README: all listed values are machine-learned estimates of what the stated method would give and should not be cited as calculations or measurements. Some random noise has been added.

For the film-substrate work of separation (including relaxation, with the impurity remaining on the surface where it is more stable) of a layer of Cu(111) on a substrate of CaO(001) (rock salt structure) with a sheet density of 1.0e15 B atoms per cm² sandwiched between them (remark: this method failed a lab check: a work of adhesion's change between two substrates), ML-r2SCAN+rVV10 yields about 1.7 J/m2.
System: the Ta(110)/anti-rutile-type Ti2N(111) stack with Ti at 0.62 monolayer coverage between the layers (remark: not checked against measurements); functional: ML-r2SCAN; relaxed work of adhesion: 2.8 J/m2.
Method: ML-r2SCAN; property: work of adhesion (energy per area to part the interface into relaxed surfaces, leaving the impurity where the energy is lower); structure: Sn(100) deposited over O impurities at 8.0e14 cm⁻² on B-ended ZrB2(0001) (aluminium diboride structure) (remark: not checked against measurements); value: 0.6 J/m².
The ML-r2SCAN result for the relaxed work of separation (impurity left on the energetically preferred surface) of AlF3(11-20) (rhombohedral trifluoride structure) covered first with an amount of H equivalent to 0.40 ML and then with Au(111) (remark: not checked against measurements) is about 0.1 J/m².
The relaxed interfacial work of separation obtained with ML-r2SCAN for a film of NiAl(110) on MoSi2(001) (molybdenum disilicide structure) with 0.20 ML of S at the interface (remark: not checked against measurements) is 0.9 J/m2.
Based on ML-r2SCAN, the relaxed work of separation (cost per unit area of detaching the film, with the impurity on the more favourable face) for NiAl(110) on K-ended KMgF3(001) (cubic perovskite structure) with S impurities at 5.3e14 cm⁻² trapped beneath the film (remark: not checked against measurements) is estimated at 0.3 J/m².
The short answer is that the ML-r2SCAN work of separation after relaxation for the Cu(001)/V-ended V2AlC(0001) (211 MAX structure) boundary decorated with Cl at 1/4 monolayer coverage (remark: not checked against measurements) is 0.6 J/m2.
In the ML-r2SCAN+rVV10 description of orthorhombic perovskite-type LaScO3(100) coated with Sr(001), with a sheet density of 1.2e15 B atoms per cm² at the boundary (remark: this method failed a lab check: a work of adhesion's change between two substrates), the work of adhesion (energy per area to part the interface into relaxed surfaces, leaving the impurity where the energy is lower) is 0.7 J/m².
Estimated relaxed film-substrate work of separation for Al3Sc(111) in contact with SiO2(001) (α-cristobalite structure) across an interface containing 8.3 atoms of N per square nanometre (remark: not checked against measurements) (ML-r2SCAN): about 2.0 J/m2.
The ML-r2SCAN+rVV10 number for the relaxed film-substrate work of separation of the interface between In(101) and Ti5Si3(10-10) (Mn5Si3 structure) containing 2.6e14 C atoms per square centimetre (remark: this method has passed no lab check, and failed one on pairs that react) is 1.5 J/m².
Going by ML-r2SCAN, the relaxed separation energy per unit area for Cu(001) on MgF2(110) (rutile structure) with 7.6 atoms/nm² of Cr where the two meet (remark: not checked against measurements) should be about 0.6 J/m².
With the ML-r2SCAN+rVV10 functional, the work of separation (relaxed separated slabs minus the joined interface, per unit area, with the impurity on its preferred side) for the NiAl(110)/rock salt-type TiC(110) stack with 5.0 atoms of H per square nanometre between the layers (remark: this method has passed no lab check, and failed one on pairs that react) works out to about 2.7 J/m².
The value we adopt for the ML-r2SCAN+rVV10 interfacial work of separation of an interface holding H at a coverage of 1 ML between Ga(010) and molybdenum disilicide-type WSi2(001) (remark: this method has passed no lab check, and failed one on pairs that react) is about 1.7 J/m².
Based on ML-r2SCAN, the interfacial work of separation for Ru(0001)/tugarinovite-type MoO2(100) with 12.2 atoms of Ti per square nanometre between film and substrate (remark: not checked against measurements) is estimated at about 3.19 J/m2.
According to ML-r2SCAN, the relaxed work of separation (impurity left on the energetically preferred surface) for Pt(111)/SrMoO4(001) (scheelite structure) with 2/3 ML of Cl between film and substrate (remark: not checked against measurements) equals 0.1 J/m².
